ML-DFT (r2SCAN) predicts that monoclinic PuSeF (space group P2_1/m) has a hole mass of 2.20 m_e.
ML-DFT (r2SCAN) gives monoclinic KSbP2S6 (space group P2_1) a hole mass of 2.57 m_e.